Estimates for ideal, clean interfaces

[surrogate r²SCAN+rVV10] rhombohedral KPrO2(0001) with a trigonal aluminum phosphate (0001) overlayer: work of separation = 1.19 J/m²
[surrogate r²SCAN+rVV10] P63mc ZnS(0001)A on C2221 Y3TaO7(110): work of separation = 1.11 J/m²
[surrogate r²SCAN+rVV10] δ-UO3(100) with a tetragonal zinc gallium telluride (100) overlayer: work of separation = 0.38 J/m²
[surrogate r²SCAN+rVV10] film of barium(110) on alumina(0001) (corundum structure) (remark: this method failed a lab check: a work of adhesion's change between two substrates): work of separation = 1.59 J/m²
[surrogate r²SCAN+rVV10] tetragonal Zr3Te(100) with a cubic TiRu(100) overlayer: work of separation = 4.04 J/m²
[surrogate r²SCAN+rVV10] rhombohedral sodium bifluoride (01-12) with a hexagonal beryllium(0001) overlayer (remark: this method failed a lab check: work of separation): work of separation = 0.32 J/m²
[surrogate r²SCAN+rVV10] cubic ScNiBi(110) with a fcc gold(111) overlayer (remark: this method failed a lab check: work of separation): work of separation = 2.04 J/m²
[surrogate r²SCAN+rVV10] Fm-3m YP(100) on P42/mnm TiO2(100) (remark: this method failed a lab check: work of separation): work of separation = 0.64 J/m²
[surrogate r²SCAN+rVV10] antiperovskite Ti3AlN(110) with a hexagonal Ti2GaC(0001) overlayer: work of separation = 3.8 J/m²
[surrogate r²SCAN+rVV10] rhombohedral cesium germanium iodide (11-20) with a hexagonal LaCu2(10-10) overlayer (remark: this method failed a lab check: work of separation): work of separation = 1.58 J/m²
[surrogate r²SCAN+rVV10] film of cobalt(0001) on sodium fluoride (110) (rock salt type) (remark: this method failed a lab check: a work of adhesion's change between two substrates): work of separation = 0.54 J/m²
[surrogate r²SCAN+rVV10] trigonal silver subfluoride (01-11) with a C15 YRh2(110) overlayer: work of separation = 2.85 J/m²
[surrogate r²SCAN+rVV10] cubic CsHgF3(100) with a rhombohedral HgIn(11-20) overlayer (remark: this method failed a lab check: work of separation): work of separation = 1.35 J/m²
[surrogate r²SCAN+rVV10] Fm-3m Pt(100) on P4/nmm LaCuOS(001) (remark: this method failed a lab check: work of separation): work of separation = 2.67 J/m²
[surrogate r²SCAN+rVV10] hexagonal YCu5(0001) with a hexagonal tungsten mononitride (10-10) overlayer: work of separation = 2.9 J/m²
[surrogate r²SCAN+rVV10] trigonal Ag2BaS2(10-11) with a hexagonal SrCuAs(10-10) overlayer: work of separation = 0.99 J/m²